Estimates, from a fitted model

For each compound: ML-estimated volume per atom [Å³]; ML-estimated Debye temperature [kelvins]; ML-estimated thermal conductivity k [W/(m K)]; ML-estimated formation enthalpy [eV/atom]
Ag$_3$RbS$_5$Sm$_2$: 24, 232, 0.69, -1.36
Na2P2Pd: 21, 271, 1.93, -0.55
CuBrCl: 24, 152, 1.71, -0.61
InSi$_2$AuO$_7$: 12.9, 408, 5.1, -2.17
Al$_{0.99}$Ga$_{0.01}$Se: 24, 244, 10.5, -0.96
CaAs$_2$(PO$_5$)$_2$: 12.5, 476, 2.53, -2.26
K$_3$Cd$_3$Sb$_2$: 33, 168, 1.00, -0.37
Lu2Te3: 33, 184, 1.87, -1.47
Mn$_6$FeV$_5$H$_5$F$_5$: 10.2, 452, 5.5, -1.13
K2AgAuCl6: 28, 151, 0.70, -1.18
Ba$_2$FO: 23, 229, 22.6, -3.09
NaScBP2HO9: 11.1, 559, 2.86, -2.71
Zr$_6$Ni$_{23}$: 12.7, 382, 19.4, -0.44
Yb$_2$AgC$_3$F$_3$: 14.0, 270, 2.58, -1.75
C8H3S4Cu: 14.6, 252, 3.65, 0.19
BaY4: 38, 182, 5.2, -0.01
RbAlScP$_2$HO$_9$ (P2$_1$/c): 12.5, 517, 2.11, -2.88
KCrAsO$_4$F: 13.9, 418, 2.78, -2.17
CaTiCrO$_6$ (P312): 12.4, 463, 3.69, -2.63
Ce$_3$Al$_2$Br$_2$: 28, 217, 1.43, -1.19
SiN$_6$: 15.5, 336, 9.1, 0.32
BaFAg0.31Bi1.69S3: 24, 206, 0.55, -1.41
ZnTe$_2$: 28, 210, 1.52, -0.34
RbBe$_3$ZnF$_9$: 13.3, 353, 2.00, -3.32